Surrogate-model predictions for known or invented materials (not first-principles results):

At the ML-r2SCAN+rVV10 level, SiC(100) [F-43m]/YScO3(100) [Pnma], lattice match 2 (remark: this method failed a lab check) shows a W_sep of 2.9 J/m².
At the ML-GW (G₀W₀@HSE06) level, Bi3ScO7 [#20] shows an estimated band gap of 0.4 eV.
At the ML-r2SCAN+rVV10 with HSE06 band edges level, the ZrO2(110) (polar orthorhombic hafnia type)/CuAu(101) interface shows a barrier height ΦBn of 2.5 eV.
At the ML-r²SCAN level, RhTe2SbO9 [#15] shows a mh of 4 m_0.